Learned estimates of DFT results for possibly hypothetical materials (not calculations).

Sr0.5Pb0.5Zr0.25Ti0.75O3/KxNa1−xTaO3 (x = 0.5) on a (001) K0.5Na0.5TaO3 substrate by an ML model of a dielectric-dependent hybrid + SOC (remark: this method failed a lab check) -> CBM of the second layer relative to the first layer 0.2 eV
β-AlIn0.25Ga0.75O3/β-Al0.25In0.25Ga1.5O3 on β-Al0.5Ga1.5O3(001) by an ML model of a dielectric-dependent hybrid + SOC (remark: this method failed a lab check) -> CBM of the second layer relative to the first layer -0.5 eV
BaSnO3/SrZr0.25Ti0.75O3 on KTaO3(001) by an ML model of a dielectric-dependent hybrid + SOC (remark: this method failed a lab check) -> CBM of the second layer relative to the first layer 0.6 eV
La0.5Bi0.5Al0.25Sc0.75O3/NaSbSe3 on a (001) NaNbO3 substrate by an ML model of a dielectric-dependent hybrid + SOC (remark: this method failed a lab check) -> CBM of the second layer relative to the first layer -1.1 eV
SrTiO3/PbHfO3 on a (001) SrTiO3 substrate by an ML model of a dielectric-dependent hybrid + SOC (remark: this method failed a lab check) -> CBM of the second layer relative to the first layer 0.2 eV
AgNbO3/YLuO3 on LaScO3(001) by an ML model of a dielectric-dependent hybrid + SOC (remark: this method failed a lab check) -> CBM of the second layer relative to the first layer 3.8 eV
KTaO3/SrSn0.5Ti0.5O3 on Ca0.5Pb0.5Zr0.5Hf0.5O3(001) by an ML model of a dielectric-dependent hybrid + SOC (remark: this method failed a lab check) -> CBM of the second layer relative to the first layer 1.2 eV
BaHfxTi1−xO3 (x = 0.25)/SrxPb1−xSnO3 (x = 0.5) on a (001) KNbO3 substrate by an ML model of a dielectric-dependent hybrid + SOC (remark: this method failed a lab check) -> CBM of the second layer relative to the first layer 0.4 eV
SrHfO3/BaZr0.25Ti0.75O3 on SrZr0.5Hf0.5O3(001) by an ML model of a dielectric-dependent hybrid + SOC (remark: this method failed a lab check) -> CBM of the second layer relative to the first layer -2.4 eV
SrHfO3/BaxSr1−xTiO3 (x = 0.5) on a (001) PrScO3 substrate by an ML model of a dielectric-dependent hybrid + SOC (remark: this method failed a lab check) -> CBM of the second layer relative to the first layer -2.3 eV
β-Sc2O3/β-Al1.25In0.5Ga0.25O3 on a (010) β-Al0.5In0.25Ga1.25O3 substrate by an ML model of a dielectric-dependent hybrid + SOC (remark: this method failed a lab check) -> CBM of the second layer relative to the first layer -1.0 eV
β-Al0.25In0.5Ga1.25O3/β-AlInxGa1−xO3 (x = 0.5) on a (010) β-Ga2O3 substrate by an ML model of a dielectric-dependent hybrid + SOC (remark: this method failed a lab check) -> CBM of the second layer relative to the first layer 0.3 eV